Estimated by a model fitted to DFT

When PdGa(100) with a ThGe(100) overlayer is calculated with estimated r²SCAN+rVV10, the work of separation is 2.01 J/m².
When TiSi2(001) [Fddd] with a TaGe2(10-11) overlayer is calculated with estimated r²SCAN+rVV10, the work of separation is 2.69 J/m².
We ran estimated r²SCAN+rVV10 on NaF(100) with a GeF2(011) overlayer and found that its work of separation is 0.39 J/m².
When Nb2GaC(0001) with a Nb3Sn(100) overlayer is calculated with estimated r²SCAN+rVV10, the work of separation is 4.37 J/m².